Machine-learning estimates, not calculations

## hexagonal Pr(0001) on a cubic Fe(110) substrate
estimated r2SCAN+rVV10 results
work of separation W_sep: 3.2 J/m²

## tetragonal TiAl₃(001) on a fcc Ni(111) substrate
estimated r2SCAN+rVV10 results
work of separation W_sep: 4.5 J/m²

## P-31m Ta2N(10-10) on R-3 BiI3(01-12)
estimated r2SCAN+rVV10 results
remark: this method failed a lab check: work of separation
work of separation W_sep: 2.1 J/m²

## Ta(110)/Al₂SiO₅(001) (andalusite structure) stack
estimated r2SCAN+rVV10 results
remark: this method failed a lab check: a work of adhesion's change between two substrates
work of separation W_sep: 1.6 J/m²

## hexagonal Tc(101̄0) on a tetragonal BaTiO₃(110) substrate
estimated r2SCAN+rVV10 results
remark: this method failed a lab check: work of separation
work of separation W_sep: 1.6 J/m²

## hexagonal Hf₂S(0001) on an orthorhombic Mo₂C(101) substrate
estimated r2SCAN+rVV10 results
work of separation W_sep: 5.1 J/m²

## Fm-3m Ca(111) on P-6c2 BaTiSi3O9(0001)
estimated r2SCAN+rVV10 results
remark: this method failed a lab check: work of separation
work of separation W_sep: 1.7 J/m²

## orthorhombic TlF(100) on an orthorhombic KAuO₂(011) substrate
estimated r2SCAN+rVV10 results
work of separation W_sep: 0.3 J/m²

## rhombohedral LaCuO₃(011̄2) on a fcc Pb(100) substrate
estimated r2SCAN+rVV10 results
work of separation W_sep: 2.4 J/m²

## TiSi₂(010) [Fddd] on an α-Pt₂Si(100) substrate
estimated r2SCAN+rVV10 results
work of separation W_sep: 3 J/m²

## Fd-3m LaRu2(100) on Fd-3m YRh2(100)
estimated r2SCAN+rVV10 results
work of separation W_sep: 4.1 J/m²

## Mo(110)/TiB(101) (FeB structure) stack
estimated r2SCAN+rVV10 results
remark: this method has passed no lab check, and failed one on pairs that react
work of separation W_sep: 4.3 J/m²

## bcc Li(100) on a L21 Co₂MnAl(100) substrate
estimated r2SCAN+rVV10 results
work of separation W_sep: 2.4 J/m²

## 4H SiC(0001)A on a rhombohedral B₆P(011̄2) substrate
estimated r2SCAN+rVV10 results
work of separation W_sep: 4 J/m²

## Pm-3m NiAl(111) on P42/mnm MoO2(001)
estimated r2SCAN+rVV10 results
work of separation W_sep: 2.5 J/m²

## TiN(001)/BaF₂(110) (fluorite structure) stack
estimated r2SCAN+rVV10 results
remark: this method failed a lab check: a work of adhesion's change between two substrates
work of separation W_sep: 0.6 J/m²

## Fm-3m Co2FeGa(111) on I4/mcm Ni2B(110)
estimated r2SCAN+rVV10 results
work of separation W_sep: 6.1 J/m²

## cubic TmAu(100) on a tetragonal Fe₂B(001) substrate
estimated r2SCAN+rVV10 results
work of separation W_sep: 4.2 J/m²

## P-31c Ti3O(10-10) on Pm-3m Ni3Si(100)
estimated r2SCAN+rVV10 results
work of separation W_sep: 4.8 J/m²

## antiperovskite Ti₃AlN(110) on a tetragonal MnPd(001) substrate
estimated r2SCAN+rVV10 results
work of separation W_sep: 4 J/m²

## tetragonal Sn(100) on a γ′-Cu₃Al(001) substrate
estimated r2SCAN+rVV10 results
work of separation W_sep: 1.8 J/m²

## Im-3m Ir3Ge7(100) on Pm-3m ScPt3(100)
estimated r2SCAN+rVV10 results
work of separation W_sep: 3.4 J/m²

## Fm-3m Rh(100) on Fm-3m NiO(100)
estimated r2SCAN+rVV10 results
remark: this method failed a lab check: work of separation
work of separation W_sep: 1.7 J/m²

## B2 PrMg(110) on a hexagonal GaN(112̄0) substrate
estimated r2SCAN+rVV10 results
remark: this method failed a lab check: work of separation
work of separation W_sep: 2.4 J/m²

## cubic ZrRu(100) on an orthorhombic KAs(001) substrate
estimated r2SCAN+rVV10 results
remark: this method failed a lab check: work of separation
work of separation W_sep: 2.7 J/m²

## Pnma YScO3(001) on P42/mnm MnF2(100)
estimated r2SCAN+rVV10 results
work of separation W_sep: 1.8 J/m²

## F-43m BeSe(110) on P4/nmm Ba2OTe(001)
estimated r2SCAN+rVV10 results
work of separation W_sep: 0.3 J/m²

## Fm-3m HfB12(100) on Pm-3m LaSn3(100)
estimated r2SCAN+rVV10 results
work of separation W_sep: 2.2 J/m²

## hexagonal Pt₂Ge(101̄0) on a cubic V₃Sn(100) substrate
estimated r2SCAN+rVV10 results
work of separation W_sep: 4.3 J/m²

## trigonal GeO₂(101̄0) on a perovskite LaRhO₃(110) substrate
estimated r2SCAN+rVV10 results
work of separation W_sep: 2.3 J/m²

## rhombohedral Ni₃C(101̄4) on an orthorhombic Ca₃SiO(100) substrate
estimated r2SCAN+rVV10 results
remark: this method failed a lab check: work of separation
work of separation W_sep: 2.5 J/m²

## I4/mcm Mo2B(101) on I41/amd HfSiO4(101)
estimated r2SCAN+rVV10 results
remark: this method failed a lab check: work of separation
work of separation W_sep: 2 J/m²